Ba₂ScTlO₅ (space group Cmc2₁) was studied in ML-r2SCAN shifted to the HSE06 gap, where its direct contribution to the absorption coefficient at 589 nm equals 0.0 per μm.
Within ML-r2SCAN+rVV10 shifted to the HSE06 gap, ZnBeTe₂ (space group I-42d) is found to have a direct contribution to the absorption coefficient at 589 nm of 0.0 per μm.